{"compound": "TaV3(PO4)6", "space_group": "R3, rhombohedral", "method": "ML-r2SCAN shifted to the HSE06 gap", "direct absorption at 589 nm [per μm]": 0}